# A fitted model's guesses for real and hypothetical materials (not first-principles results)

ML-r2SCAN run on (Nb,P)O_x-inserted amorphous SiO₂/HfO₂ (inserted cations: 50% Nb, 50% P) (remark: a learned potential made the glass; this method failed a lab check; the HfO2 is largely crystalline) finished: shift in threshold voltage = -0.383 V
ML-r2SCAN run on (Dy,W)O_x-inserted amorphous SiO₂/HfO₂ (inserted cations: 75% Dy, 25% W) (remark: a learned potential made the glass; this method failed a lab check; the HfO2 is largely crystalline) finished: shift in threshold voltage = -0.265 V
ML-r2SCAN run on (B,Ge)O_x-inserted amorphous SiO₂/HfO₂ (inserted cations: 75% B, 25% Ge) (remark: a learned potential made the glass; this method failed a lab check; the HfO2 is largely crystalline) finished: shift in threshold voltage = -0.151 V
ML-r2SCAN run on (Dy,Cs)O_x-inserted amorphous SiO₂/HfO₂ (inserted cations: 75% Dy, 25% Cs) (remark: a learned potential made the glass; this method failed a lab check; the HfO2 is largely crystalline) finished: shift in threshold voltage = -0.739 V
ML-r2SCAN run on (Sm,Y)O_x-inserted amorphous SiO₂/HfO₂ (inserted cations: 75% Sm, 25% Y) (remark: a learned potential made the glass; this method failed a lab check; the HfO2 is largely crystalline) finished: shift in threshold voltage = -0.477 V
ML-r2SCAN run on amorphous SiO2/HfO2 with an oxide layer of 50% Ac and 50% Te (remark: a learned potential made the glass; this method failed a lab check; the HfO2 is largely crystalline) finished: shift in threshold voltage = -0.660 V
ML-r2SCAN run on (Pr,Zr)O_x-inserted amorphous SiO₂/HfO₂ (inserted cations: 75% Pr, 25% Zr) (remark: a learned potential made the glass; this method failed a lab check; the HfO2 is largely crystalline) finished: shift in threshold voltage = -0.493 V
ML-r2SCAN run on (Ga,Sr)O_x-inserted amorphous SiO₂/HfO₂ (inserted cations: 50% Ga, 50% Sr) (remark: a learned potential made the glass; this method failed a lab check; the HfO2 is largely crystalline) finished: shift in threshold voltage = -0.619 V
ML-r2SCAN run on (Pb,Ca)O_x-inserted amorphous SiO₂/HfO₂ (inserted cations: 75% Pb, 25% Ca) (remark: a learned potential made the glass; this method failed a lab check; the HfO2 is largely crystalline) finished: shift in threshold voltage = -0.913 V
ML-r2SCAN run on (Sn,Gd)O_x-inserted amorphous SiO₂/HfO₂ (inserted cations: 75% Sn, 25% Gd) (remark: a learned potential made the glass; this method failed a lab check; the HfO2 is largely crystalline) finished: shift in threshold voltage = -0.120 V
ML-r2SCAN run on (Tc,Eu)O_x-inserted amorphous SiO₂/HfO₂ (inserted cations: 75% Tc, 25% Eu) (remark: a learned potential made the glass; this method failed a lab check; the HfO2 is largely crystalline) finished: shift in threshold voltage = -0.282 V
ML-r2SCAN run on (Sm,B)O_x-inserted amorphous SiO₂/HfO₂ (inserted cations: 75% Sm, 25% B) (remark: a learned potential made the glass; this method failed a lab check; the HfO2 is largely crystalline) finished: shift in threshold voltage = -0.404 V
ML-r2SCAN run on (Be,Ga)O_x-inserted amorphous SiO₂/HfO₂ (inserted cations: 75% Be, 25% Ga) (remark: a learned potential made the glass; this method failed a lab check; the HfO2 is largely crystalline) finished: shift in threshold voltage = 0.136 V
ML-r2SCAN run on (Sc,Y)O_x-inserted amorphous SiO₂/HfO₂ (inserted cations: 50% Sc, 50% Y) (remark: a learned potential made the glass; this method failed a lab check; the HfO2 is largely crystalline) finished: shift in threshold voltage = -0.261 V
ML-r2SCAN run on amorphous SiO2/HfO2 with an oxide layer of 75% Y and 25% Rb (remark: a learned potential made the glass; this method failed a lab check; the HfO2 is largely crystalline) finished: shift in threshold voltage = -0.868 V
ML-r2SCAN run on (V,Li)O_x-inserted amorphous SiO₂/HfO₂ (inserted cations: 50% V, 50% Li) (remark: a learned potential made the glass; this method failed a lab check; the HfO2 is largely crystalline) finished: shift in threshold voltage = -0.703 V
ML-r2SCAN run on (Na,Dy)O_x-inserted amorphous SiO₂/HfO₂ (inserted cations: 50% Na, 50% Dy) (remark: a learned potential made the glass; this method failed a lab check; the HfO2 is largely crystalline) finished: shift in threshold voltage = -1.081 V
ML-r2SCAN run on (Bi,Rb)O_x-inserted amorphous SiO₂/HfO₂ (inserted cations: 50% Bi, 50% Rb) (remark: a learned potential made the glass; this method failed a lab check; the HfO2 is largely crystalline) finished: shift in threshold voltage = -1.466 V
ML-r2SCAN run on (V,Mg)O_x-inserted amorphous SiO₂/HfO₂ (inserted cations: 75% V, 25% Mg) (remark: a learned potential made the glass; this method failed a lab check; the HfO2 is largely crystalline) finished: shift in threshold voltage = -0.198 V
ML-r2SCAN run on (V,Zr)O_x-inserted amorphous SiO₂/HfO₂ (inserted cations: 75% V, 25% Zr) (remark: a learned potential made the glass; this method failed a lab check; the HfO2 is largely crystalline) finished: shift in threshold voltage = -0.192 V
ML-r2SCAN run on (Cs,Ti)O_x-inserted amorphous SiO₂/HfO₂ (inserted cations: 75% Cs, 25% Ti) (remark: a learned potential made the glass; this method failed a lab check; the HfO2 is largely crystalline) finished: shift in threshold voltage = -1.722 V
ML-r2SCAN run on amorphous SiO2/HfO2 with an oxide layer of B, at 10.9×10¹⁴ cations/cm² (remark: a learned potential made the glass; this method failed a lab check; the HfO2 is largely crystalline) finished: shift in threshold voltage = -0.140 V
ML-r2SCAN run on (Gd,Na)O_x-inserted amorphous SiO₂/HfO₂ (inserted cations: 75% Gd, 25% Na) (remark: a learned potential made the glass; this method failed a lab check; the HfO2 is largely crystalline) finished: shift in threshold voltage = -0.849 V
ML-r2SCAN run on (Ho,Lu)O_x-inserted amorphous SiO₂/HfO₂ (inserted cations: 50% Ho, 50% Lu) (remark: a learned potential made the glass; this method failed a lab check; the HfO2 is largely crystalline) finished: shift in threshold voltage = -0.287 V